* monolayer WSSe (Se side down) on Rh(100): ML-r²SCAN+rVV10 unrelaxed work of separation 1.4 J/m²
* Al (100)/monolayer PdSe2: ML-r²SCAN+rVV10 unrelaxed work of separation 3.7 J/m²
* TiSe2/monolayer phosphorene: ML-r²SCAN+rVV10 unrelaxed work of separation 0.3 J/m²
* NiSi2 (110)/monolayer GaS: ML-r²SCAN+rVV10 unrelaxed work of separation 0.3 J/m²